{"formula": "Zr5NBi3", "sg": "P63/mcm", "xc": "ML-r2SCAN", "estimated band-gap energy [eV]": 0.00}
{"formula": "amorphous Ta51Hf49 oxide", "xc": "ML-r²SCAN+rVV10", "remark": "a learned potential made the glass", "Young's modulus [GPa]": 117}
{"formula": "melt-quenched amorphous Hf0.62Si0.27Y0.11O0.78N0.78", "xc": "ML-r²SCAN+rVV10", "remark": "a learned potential made the glass", "ρ [g/cc]": 7.76}
{"formula": "O3Pb2Tl2", "sg": "I2_13, no. 199", "xc": "ML-r2SCAN", "estimated band-gap energy [eV]": 1.29}
{"formula": "amorphous Ti30Ca30Zr25N15 oxide", "xc": "ML-r²SCAN+rVV10", "remark": "a learned potential made the glass", "ρ [g/cc]": 4.11}
{"formula": "Br3ClMgNaRb", "sg": "Pmc2_1, no. 26", "xc": "ML-r²SCAN+U+rVV10", "estimated band-gap energy [eV]": 4.50}
{"formula": "Al3CoFe (001)", "sg": "P4mm, no. 99", "xc": "ML-RPBE", "adsorption energy of atomic oxygen at the GGA-RPBE level [eV]": -1.39}
{"formula": "rhombohedral Ni3Se2(01-12) grown on orthorhombic Mo2C(101)", "xc": "ML-r²SCAN+rVV10", "remark": "this method failed a lab check", "W_sep [J m⁻²]": 2.98}
{"formula": "AsCaNa", "sg": "P-62m, no. 189", "xc": "ML-r2SCAN", "r2SCAN high-frequency relative permittivity": 7.43}
{"formula": "MgSc2S4", "sg": "Cmcm", "xc": "ML-r2SCAN", "modulus of rigidity [GPa]": 38.8}
{"formula": "melt-quenched amorphous Te53Se43Ge4", "xc": "ML-r²SCAN+rVV10", "remark": "a learned potential made the glass", "ρ [g/cc]": 5.16}
{"formula": "melt-quenched amorphous Se64Ge19B17", "xc": "ML-r²SCAN with HSE06's shift", "remark": "a learned potential made the glass; this method failed a lab check", "estimated optical band gap (Tauc) [eV]": 1.80}
{"formula": "Ba2S4Ti", "sg": "Pnma, no. 62", "case": "H_i defect", "xc": "ML-DD-RSH-CAM", "remark": "further charges may be stable", "(1+/0) charge transition level above the VBM [eV]": 2.27}
{"formula": "Sc2Tl2Ga2O9", "sg": "P1", "xc": "ML-HSE06", "estimated band-gap energy [eV]": 2.69}
{"formula": "Zn0.6875Cd0.3125Se/Al0.6875Ga0.3125As0.5P0.0625Sb0.4375 on InP(001)", "xc": "ML-HSE06 + spin-orbit coupling", "remark": "this method failed a lab check", "band offset CBM(second layer) − CBM(first layer) [eV]": 0.71}
{"formula": "amorphous Co47Ti32B12Si9 oxide", "xc": "ML-r²SCAN with HSE06's shift", "remark": "a learned potential made the glass; this method failed a lab check", "estimated optical band gap (Tauc) [eV]": 4.05}